A fitted model's guesses:

ML-r2SCAN meta-GGA run on Fe4AlGeO8 (space group R3, #146) finished: m_h = 15 mₑ
ML-r2SCAN+rVV10 with HSE06 band edges run on monolayer SnS2 on WSi2(110) (remark: this method failed a lab check) finished: Schottky barrier Φ_n = 0.4 eV
ML-r2SCAN meta-GGA run on Sn2Ge (space group Pnma, #62) finished: predicted VBM–CBM gap = 0.0 eV
ML-HSE06 hybrid DFT run on CuGa3P2Se2 (space group P-4m2, #115), Ag-on-Ga substitution (remark: further charges may be stable) finished: (0/-1) thermodynamic transition level above the valence band edge = 0.1 eV